Properties predicted by machine learning (not simulated directly).

Ni<sub>6</sub>O<sub>5</sub> in #12; ML-DFT (r2SCAN); Re(ε) at 633 nm: -2
Au<sub>6</sub>RhIr in #25; ML-DFT (r2SCAN); minimum unscreened plasma frequency: 3.7 eV
TaMnRuGa in Pmmn; ML-DFT (r2SCAN); unscreened plasma energy of the conduction electrons: 2.6 eV
Sr3As2P4S12 in P1; ML-r2SCAN+rVV10; vibrational free energy F<sub>vib</sub> at T = 200 K: 22 meV per atom
V<sub>3</sub>Sb<sub>4</sub>(N<sub>2</sub>H<sub>4</sub>)<sub>2</sub>(OH)<sub>2</sub>S<sub>8</sub>(1-11) surface in #2; ML-r2SCAN+rVV10; estimated E<sub>g</sub>(surface): 0.8 eV
Tl2HgGeS4 in I-42m; ML-DFT (r2SCAN); largest electromechanical coupling k_t²: 1.8 %
Sr₂AlAsPt₇Au₂ in P1; ML-DFT (r2SCAN); ρλ: 25 ×10⁻¹⁶ Ω m²
La6Si12Sn2GeRh9 in Cm; ML-DFT (r2SCAN); reflectivity for light of wavelength 550 nm: 47 %
amorphous Ge28Te35Se37; ML-r2SCAN+rVV10 (remark: a learned potential made the glass); mean coordination number: 3
lanthanum dititanate in #227, V<sub>La</sub>, growth conditions most conducive to defect formation; ML-r2SCAN with HSE06 band edges (remark: further charges may be stable); defect formation energy ΔH<sub>D</sub>,q (q = 0, E<sub>F</sub> = E<sub>V</sub>): 4.7 eV
TiFeCoIn in F-43m; ML-DFT (r2SCAN); ρλ: 23 ×10⁻¹⁶ Ω m²
K3NaTl2ZnCl12 in P1; ML-hybrid DFT (HSE06); estimated direct gap E<sub>g</sub>^dir: 3.1 eV